Estimates for ideal, clean interfaces

We ran surrogate r2SCAN+rVV10 on Fm-3m Co2FeAl(100) on P4/mmm MnPd(101) and found that its interfacial work of separation is 3.52 J m-2. We ran surrogate r2SCAN+rVV10 on Dy(10-11) on top of CrSb(10-10) and found that its interfacial work of separation is 2.46 J m-2. When HoHg(100) on top of cubic C(111) is calculated with surrogate r2SCAN+rVV10 (remark: this method failed a lab check: work of separation), the interfacial work of separation is 4.26 J m-2. When TaGe2(0001) on top of ThTe(111) is calculated with surrogate r2SCAN+rVV10, the interfacial work of separation is 2.51 J m-2.